Estimates, from a fitted model

Columns: ML-estimated band gap [electron-volts]; ML-estimated compression modulus [GPa]
Ba2ZrTe2Se2: 0.71, 45.7
rubidium holmium cadmium telluride (RbHoCdTe3): 1.79, 21.2
RbZnSbTe3: 1.05, 17.2
CdBiSe2Cl: 1.53, 39.0
lithium ytterbium indium sulfide (LiYbIn4S8): 1.69, 66
aluminum iron oxide (Al1.4Fe0.6O3): 2.79, 212
Rb2HgSi3S8: 3.12, 22.2
KTa0.82Nb0.18O3: 3.42, 164
gadolinium scandium selenide (Gd1.4Sc0.6Se3): 1.02, 70
K2Hg3Si2S8: 2.87, 25.4
AgIn0.88Ge0.12S2: 2.00, 54
MnHg5O6: 1.90, 69
Cu2HgBr4 [I-42m]: 2.18, 22.3
KBr2Cl: 2.63, 10.9
ZnNiP2O7: 4.76, 98
TlBr0.97Cl0.03: 2.78, 21.3